Predictions of a model fitted to DFT (not first-principles results):

Crystal, Space group, Method, Bulk over shear modulus
CoAu3Fe4, "Cmmm, #65", ML-r2SCAN, 3.3
LaTeAg4In2, "R-3m, #166", ML-r2SCAN, 4.0
Ca4Hf3Sc3Ti2P12, "P2/m, #10", ML-r2SCAN, 1.4
Mg3Ge, "Immm, #71", ML-r2SCAN, 2.1
Co2RuIr, "Pmm2, #25", ML-r2SCAN, 2.1
TiMo3Se4S4, "Pbcm, #57", ML-r2SCAN+rVV10, 1.5
Ba5CoSb3, "P6_3/mcm, #193", ML-r2SCAN, 1.7
Al3Ag, "Pm-3m, #221", ML-r2SCAN, 3.2
Co3Zn2Si, P-3m1, ML-r2SCAN, 1.9
Y11Sc4In2Ge10, "P4/mmm, #123", ML-r2SCAN, 1.5
Ag3SeF, "C2/m, #12", ML-r2SCAN, 4.9
Rb4Th3Sn2Au10, P-62m, ML-r2SCAN, 2.7
Ti3ScGa, "Cmcm, #63", ML-r2SCAN, 1.9
La2CoSn, P4/mmm, ML-r2SCAN, 2.1
Ti3V32NiW9, "C2/m, #12", ML-r2SCAN, 3.4
LaCo2Al9, "Cmc2_1, #36", ML-r2SCAN, 1.6
Ta3Ga9Co15W, "R3m, #160", ML-r2SCAN, 2.1
MgCo2IrO6, "R3, #146", ML-r2SCAN+U, 2.2
SrCa3Nb8ZnPt2, "P4/mmm, #123", ML-r2SCAN, 2.2
SrCdTeSe, "R3m, #160", ML-r2SCAN+rVV10, 3.1
HgZnIn4Se8, F-43m, ML-r2SCAN, 2.9
Mg3Ti2Al10, "P6_3/mmc, #194", ML-r2SCAN, 1.7
Mn5CuAl6, "Immm, #71", ML-r2SCAN, 1.3
Ga6As8Pd8Pb, "Pmmm, #47", ML-r2SCAN, 3.3
YBiTe3, "Pnma, #62", ML-r2SCAN, 1.9
Zr3N2, "P-3m1, #164", ML-r2SCAN, 2.0
PtNiHf4, "R-3m, #166", ML-r2SCAN, 2.9
La4Ti3NbNi3Sn6, P-3m1, ML-r2SCAN, 1.9
Ga2MnIn, "Fm-3m, #225", ML-r2SCAN, 3.0
La2Pt4AuAl, "P-3m1, #164", ML-r2SCAN, 3.2
Ca5Mg4Al, "P4/mmm, #123", ML-r2SCAN, 1.6
MoFe2SiOs, "P4/mbm, #127", ML-r2SCAN, 2.2